Estimated by a model fitted to DFT

Ti$_2$Se(010) [Pnnm] deposited on PdTe$_2$(0001) [P$\bar{3}$m1] / ML-r2SCAN+rVV10 / ideal work of separation: 2.16 J/m²
CoPt(100) [P4/mmm] deposited on Ga$_2$Se$_3$(010) [Cc] / ML-r2SCAN+rVV10 (remark: this method failed a lab check: work of separation) / ideal work of separation: 1.84 J/m²
SmRh(110) [Pm$\bar{3}$m] deposited on Al$_2$O$_3$(01$\bar{1}$2) [R$\bar{3}$c] / ML-r2SCAN+rVV10 (remark: this method failed a lab check: work of separation) / ideal work of separation: 1.9 J/m²
Pt(100) [Fm$\bar{3}$m] deposited on Ta$_2$C(0001) [P$\bar{3}$m1] / ML-r2SCAN+rVV10 / ideal work of separation: 6.98 J/m²
SrMg(100) [Pm$\bar{3}$m] deposited on PbSe(110) [Fm$\bar{3}$m] / ML-r2SCAN+rVV10 (remark: this method failed a lab check: work of separation) / ideal work of separation: 1.36 J/m²
K(110) [Im$\bar{3}$m] deposited on YH$_2$(110) [Fm$\bar{3}$m] / ML-r2SCAN+rVV10 / ideal work of separation: 0.61 J/m²
TiIr$_3$(111) [Pm$\bar{3}$m] deposited on Cd(10$\bar{1}$0) [P6$_3$/mmc] / ML-r2SCAN+rVV10 / ideal work of separation: 2.74 J/m²
Cu3Au(111) on RuO2(110) (rutile structure) / ML-r2SCAN+rVV10 (remark: this method has passed no lab check, and failed one on pairs that react) / ideal work of separation: 1.7 J/m²
Ti$_2$C(100) [Fd$\bar{3}$m] deposited on ZnRh$_2$O$_4$(100) [Fd$\bar{3}$m] / ML-r2SCAN+rVV10 (remark: this method failed a lab check: work of separation) / ideal work of separation: 6.46 J/m²
Cu(100) [Fm$\bar{3}$m] deposited on LiC(101) [Immm] / ML-r2SCAN+rVV10 (remark: this method failed a lab check: work of separation) / ideal work of separation: 1.07 J/m²
GeO$_2$(110) [P4$_2$/mnm] deposited on AgAlO$_2$(10$\bar{1}$0) [P6$_3$/mmc] / ML-r2SCAN+rVV10 / ideal work of separation: 0.49 J/m²
Pca21 ZrO2(110) on P42/mmc PtS(101) / ML-r2SCAN+rVV10 / ideal work of separation: 1.25 J/m²